Neural-network predictions for materials that may not exist (not simulated directly)

With ML-r2SCAN+rVV10 with HSE06 band edges, we obtain for Co on Mg's site in BaCaMgAs2 (space group C2/c) (in the growth that favours it most) (remark: further charges may be stable) a ΔE_f(q = 0) with the Fermi energy at the VBM of 0.99 eV. With ML-r2SCAN+rVV10, we obtain for antimony (0001) on top of Nb-terminated Nb2AlC (0001) (211 MAX type) (remark: this method failed a lab check) a Young–Dupré contact angle of 1 degrees.